# Machine-learning estimates for materials that may not exist (not simulated directly)

With ML-r2SCAN+rVV10, we obtain for the CaBe₂S₃(100) surface in #36 a VBM depth below vacuum of 6.2 eV.
With ML-DFT-r2SCAN, we obtain for the AuInS(101̄) surface in #14 a VBM depth below vacuum of 5.4 eV.
With ML-DFT-r2SCAN, we obtain for a (001)-oriented surface of NaInCl₄ (sodium tetrachloroindate) in #88 a VBM depth below vacuum of 8.4 eV.
Calculations on the Ca₃SnO(100) surface in #221 with ML-DFT-r2SCAN yield a VBM depth below vacuum of 1.7 eV.
With ML-DFT-r2SCAN, we obtain for the Cd₂AlSbS₂(010) surface in #44 a VBM depth below vacuum of 5.1 eV.
With ML-r2SCAN+rVV10, we obtain for the (001) surface of HfMnGe3Pd3O12 in P21/m a VBM depth below vacuum of 5.8 eV.
With ML-DFT-r2SCAN, we obtain for the CuFeTi₄O₁₀(100) surface in #38 a VBM depth below vacuum of 5.1 eV.
Calculations on the TiRuS₄(100) surface in #113 with ML-r2SCAN+rVV10 yield a VBM depth below vacuum of 5.8 eV.
With ML-DFT-r2SCAN, we obtain for the (001) surface of Sc3Ga5S12 in P21/m a VBM depth below vacuum of 6.5 eV.
With ML-r2SCAN+rVV10, we obtain for the (110) surface of Ge2S4F in P21/c a VBM depth below vacuum of 6.6 eV.
With ML-DFT-r2SCAN, we obtain for the K₄La₃ScGe₃S₁₄(100) surface in #15 a VBM depth below vacuum of 4.9 eV.
With ML-DFT-r2SCAN, we obtain for the Al₂(CN₂)C(113) surface in #115 a VBM depth below vacuum of 5.0 eV.
With ML-DFT-r2SCAN, we obtain for the Sc₂SO₆(001) surface in #2 a VBM depth below vacuum of 8.0 eV.
With ML-r2SCAN+U, we obtain for the Bi₂NiGeO₆(100) surface in #14 a VBM depth below vacuum of 5.7 eV.
Calculations on the (10-1) surface of NaAg3O4 in P2/m with ML-DFT-r2SCAN yield a VBM depth below vacuum of 5.3 eV.
With ML-r2SCAN+rVV10, we obtain for the Al₄GeSiTe₂(100) surface in #82 a VBM depth below vacuum of 4.9 eV.
With ML-r2SCAN+rVV10, we obtain for the Sn₂H₂SBr₂O(012) surface in #2 a VBM depth below vacuum of 5.9 eV.
Calculations on the Cd₂GeAs₄(010) surface in #62 with ML-r2SCAN+rVV10 yield a VBM depth below vacuum of 4.8 eV.
With ML-r2SCAN+rVV10, we obtain for the Al₂GeTe₄(102) surface in #82 a VBM depth below vacuum of 5.1 eV.
Calculations on the Rb₃AlSb₂O₆(0001) surface in #164 with ML-DFT-r2SCAN yield a VBM depth below vacuum of 3.3 eV.
With ML-r2SCAN+rVV10, we obtain for the Bi₂Mg₈Te₅(112̄0) surface in #156 a VBM depth below vacuum of 4.9 eV.
Calculations on the (110) surface of Na2ZnF4 in P4122 with ML-DFT-r2SCAN yield a VBM depth below vacuum of 6.9 eV.
Calculations on the (010) surface of CdC2O4 in P21/c with ML-r2SCAN+rVV10 yield a VBM depth below vacuum of 7.5 eV.
With ML-DFT-r2SCAN, we obtain for the Ge₂TeSe(112̄0) surface in #160 a VBM depth below vacuum of 4.7 eV.
Calculations on the AgNb₃O₈(010) surface in #63 with ML-r2SCAN+rVV10 yield a VBM depth below vacuum of 6.6 eV.
With ML-DFT-r2SCAN, we obtain for the Sr₂HfSiO₆(311) surface in #225 a VBM depth below vacuum of 5.2 eV.
With ML-r2SCAN+U, we obtain for the MnTi₅Nb₁₈O₃₆(0001) surface in #143 a VBM depth below vacuum of 4.3 eV.
With ML-DFT-r2SCAN, we obtain for the barium tetragermanate-type BaSi₄O₉(101̄0) surface in #150 a VBM depth below vacuum of 7.1 eV.
With ML-r2SCAN+rVV10, we obtain for the RbBeAs(001) surface in #129 a VBM depth below vacuum of 1.2 eV.
Calculations on the Gd₂Bi₄O₈Se(001) surface in #123 with ML-r2SCAN+rVV10 yield a VBM depth below vacuum of 5.5 eV.
With ML-r2SCAN+rVV10, we obtain for the Na₂SiTe₂S(100) surface in #36 a VBM depth below vacuum of 4.9 eV.
With ML-r2SCAN+rVV10, we obtain for the CPSOF₅(011̄) surface in #2 a VBM depth below vacuum of 8.0 eV.